| Crystal | Space group | Case | Functional | Remark | Result |
|---|---|---|---|---|---|
| Heusler YPd2In(331) | - | - | ML-r2SCAN+rVV10 | - | surface energy 1.47 J/m2 |
| V3PdOs2(31-1) | C2/m, #12 | - | ML-r2SCAN | - | work function 4.66 eV |
| Pnnm CaCl2(110) on P63/mmc Mg(10-10) | - | - | ML-r2SCAN+rVV10 | this method failed a lab check | work of separation 0.48 J/m² |
| AlTiO3 | R32, #155 | titanium diffusion via vacancies, path: the easiest | ML-r2SCAN on a learned potential's paths | - | migration barrier 2.15 eV |
| Zr2CuIn | P4/mmm, #123 | - | ML-r2SCAN | - | shear modulus 40.2 GPa |
| NiGa in contact with CdS(0001) | - | - | ML-r2SCAN | - | interface energy 0.79 J/m² |
| amorphous SiO2–HfO2 dielectric stack incorporating a layer of Lu–Th–O with cation fractions of 75% Lu and 25% Th | - | - | ML-r2SCAN | a learned potential made the glass; this method failed a lab check; the HfO2 is largely crystalline | threshold shift -0.255 V |
| TiTa4W3 | P4/mmm, #123 | - | ML-r2SCAN | - | formation energy -0.04 eV/atom |